formula; space group; case; functional; remark; result
amorphous B-P-O (cation ratio B:P = 67:33); -; -; ML-DFT (r2SCAN); a learned potential made the glass; static dielectric constant 4.16
Cd(C₄H₄P₂)(SCP)₂; P2₁/m; -; ML-DD-RSH-CAM with spin-orbit coupling; -; estimated bandgap energy 3.56 eV
V(110) on SiO2(001) (α-cristobalite structure); -; -; ML-r2SCAN+rVV10 with HSE06 band edges; -; Schottky barrier height for electrons 2.88 eV
NiSn3; Cmce; (110) surface; ML-DFT (r2SCAN); -; WF 4.33 eV
Li4GeRuO6; C2; -; ML-DFT (r2SCAN); -; estimated bandgap energy 0.36 eV
MoSeS7O; P-4; -; ML-r2SCAN+rVV10; -; estimated bandgap energy 1.47 eV
HgUO₄; P2₁/c; -; ML-DFT (r2SCAN); -; valence-band hole effective mass 2.16 m₀
Cs₃CoFe₃O₈; P1; calculated at 300 K; ML-r2SCAN+U; -; k_L (no isotope scattering) 1.23 W/m-K